Surrogate-model predictions

- HfO2 [Pca21], Sc at a Hf site paired with interstitial Ni: surrogate HSE06 binding energy (attraction positive) for Sc_Hf(-1) + Ni_i(0) → Sc_Hf–Ni_i(-1) 0.3 eV
- 4H-SiC, complex of Ag on the Si site and interstitial H: ML-estimated HSE06 complex binding energy for total charge 0 1.8 eV